Task: estimate the ML-r²SCAN result for Cs2LiGaF6 (space group R-3m).
Answer: energy offset between the first and second valence bands 0.001 eV

Task: estimate the ML-r2SCAN+rVV10 result for KNa2In3Cl6 (space group C2/m).
Answer: energy offset between the first and second valence bands 0.169 eV

Task: estimate the ML-r²SCAN result for Cs2YbCr(CN)6 (space group Fm-3m).
Answer: energy offset between the first and second valence bands 0.000 eV

Task: estimate the ML-r²SCAN result for Sn2ZnNiO6 (space group P21/c).
Answer: energy offset between the first and second valence bands 0.003 eV

Task: estimate the ML-r²SCAN result for barium hexafluorostannate (BaSnF6) (space group R-3m).
Answer: energy offset between the first and second valence bands 0.057 eV

Q: What does ML-r²SCAN give for ZnSbF5 (space group P21/m)?
A: The energy offset between the first and second valence bands is 0.071 eV.

Q: What does ML-r2SCAN+rVV10 give for HgMgAlSe3 (space group Cm)?
A: The energy offset between the first and second valence bands is 0.776 eV.

Task: estimate the ML-r2SCAN+rVV10 result for SnNTe (space group P-31m).
Answer: energy offset between the first and second valence bands 0.613 eV